Machine-learning estimates, not calculations

| Formula | Space group | System | Theory | Result |
|---|---|---|---|---|
| 3C-SiC | - | chlorine atom occupying a carbon site paired with an In_C substitution | ML-estimated HSE06 | binding energy (positive if they attract) (Cl_C(+3) + In_C(-1) → Cl_C–In_C(+2)) 1.36 eV |
| α-quartz SiO2 | P3221 | Zn_Si-V_Si complex | surrogate HSE06 | energy gain upon Zn_Si(-1) + v_Si(0) → Zn_Si–v_Si(-1) 2.15 eV |
| ferroelectric orthorhombic HfO2 | - | nearest-neighbor pair of Y replacing a Hf atom and a Fe_Hf substitution | ML-predicted HSE06 | defect-pair binding energy for Fe_Hf(-2) + Y_Hf(-1) → Fe_Hf–Y_Hf(-3) -0.23 eV |
| hexagonal La2O3 | - | one Ni atom in an interstitial position next to substitutional Li on the La site | surrogate HSE06 | binding energy of the -2 complex 0.93 eV |